Properties predicted by machine learning for real and hypothetical materials (not calculations):

largely disordered AuLa/a-Al2O3 gate stack, with 4.5 interfacial O atoms per nm² | ML-DFT-r2SCAN (remark: a learned potential made the glass; this method failed a lab check) | effective work function of the metal on the dielectric: 3.4 eV
palladium diantimonide/gallium antimonide (001) interface | ML-DFT-r2SCAN | energy per unit interface area: 0.8 J m⁻²
amorphous Hf79Sn15Ta6 oxide | ML-r²SCAN with HSE06's shift (remark: a learned potential made the glass; this method failed a lab check) | estimated Tauc gap energy E_T: 4.7 eV
Gd2(C3H2O6)3·6H2O (space group R32) | ML-DFT-HSE06 | estimated bandgap: 6.0 eV
Zn6GaAlSb4Te5 (space group P21), Pt on Al's site | ML-DFT-HSE06 (remark: further charges may be stable) | charge-state transition level (-/0) referenced to the VBM: 0.6 eV
Na2SrCeNpBr12 (space group C2/c) | ML-r²SCAN+rVV10 | estimated bandgap: 0.9 eV
BaV2Zn3Bi2O12 (space group P-1) | ML-DFT-r2SCAN | electronic contribution to the dielectric constant: 4.1
RbBa2PO3NF (space group P21/c) | ML-DFT-r2SCAN | bulk modulus B: 57 GPa